Surrogate-model predictions

Within ML-estimated HSE06, a single Li interstitial and C at an interstitial site on neighbouring sites in low quartz (SiO2) is found to have a fixed-charge binding energy (q = +3) of -1.73 eV.

A single Al atom replacing Zr immediately neighbouring a single Cu interstitial in monoclinic ZrO2 was studied in estimated HSE06, where its stabilization energy of the pair in Al_Zr(-1) + Cu_i(+2) → Al_Zr–Cu_i(+1) equals 1.39 eV.